ML estimates for real and hypothetical materials (not simulated directly):

[ML-HSE06+D3] Cu2ZnSiSSe3 in P1, No. 1: estimated band gap = 2.1 eV
[ML-HSE06] Ba2Re6S11 in R-3c, No. 167: estimated band gap = 2.1 eV
[ML-HSE06] Ac2CuGeO6 in C2/m, No. 12: estimated band gap = 3.3 eV
[ML-HSE06] LaYPS in P2/c, No. 13: estimated band gap = 0.0 eV
[an ML model of an optimally tuned hybrid with spin-orbit coupling] AgFeCl3 in R-3: estimated band gap = 4.0 eV
[ML-HSE06] Ag4Te3Se2 in C2/m: estimated band gap = 0.0 eV
[ML-HSE06] magnesium metasilicate (MgSiO3) in P-1, No. 2: estimated band gap = 6.5 eV
[ML-HSE06] V4C2AsS in P-6m2, No. 187: estimated band gap = 0.0 eV